formula  space group  method  m*_DOS,h [mₑ]
Na5LiO2Se  P4/mmm  ML-r2SCAN meta-GGA  8
FeGaO2Br  P2_1, no. 4  ML-r2SCAN+U+rVV10  14
Ag2LaAlTe4  I-4, no. 82  ML-r2SCAN+rVV10  1.1
K2SiNi2GeO8  P4/nmm, no. 129  ML-r2SCAN+U  8
Cs5AgSe3  C2/c, no. 15  ML-r2SCAN meta-GGA  6
Ba2LaWO6  Pmn2_1, no. 31  ML-r2SCAN+U  6
KNiAlF6  P-31c, no. 163  ML-r2SCAN meta-GGA  32
C16H28P10NiO10  P-1, no. 2  ML-r2SCAN+rVV10  10
SrCdAg2Te2F2  P4mm, no. 99  ML-r2SCAN meta-GGA  3.1
Tl3MgBr5  I4/mcm, no. 140  ML-r2SCAN+rVV10  2.6
Rb2ScPu3O12  Cmcm, no. 63  ML-r2SCAN meta-GGA  5
Na2Pd(CN)4  Imma, no. 74  ML-r2SCAN meta-GGA  5